Estimated by a model fitted to DFT

crystal  theory  remark  result
film of cubic Ge(110) on cubic BaO(100)  ML-estimated r2SCAN+rVV10  -  work of interfacial separation 0.7 J m⁻²
film of B2 HoMg(100) on tetragonal NbAs(001)  ML-estimated r2SCAN+rVV10  -  work of interfacial separation 3.4 J m⁻²
P-6m2 NbN(10-10) on I-43d Bi4Si3O12(110)  ML-estimated r2SCAN+rVV10  this method failed a lab check: work of separation  work of interfacial separation 1.1 J m⁻²
film of orthorhombic V3B4(001) on tetragonal Sr3SiO5(101)  ML-estimated r2SCAN+rVV10  this method failed a lab check: work of separation  work of interfacial separation 1.7 J m⁻²
Pb(111)/LaOCl(001) (matlockite structure) interface  ML-estimated r2SCAN+rVV10  this method failed a lab check: a work of adhesion's change between two substrates  work of separation (WoS) 0.3 J m⁻²
Im-3m Mo(110) on I4/mmm Dy2O2Te(101)  ML-estimated r2SCAN+rVV10  this method failed a lab check: work of separation  work of interfacial separation 1.7 J m⁻²
film of monoclinic NbAs2(20-1) on L10 NbIr(101)  ML-estimated r2SCAN+rVV10  -  work of interfacial separation 3.1 J m⁻²
film of cubic MgTe2(100) on tetragonal Ba2OTe(001)  ML-estimated r2SCAN+rVV10  -  work of interfacial separation 0.4 J m⁻²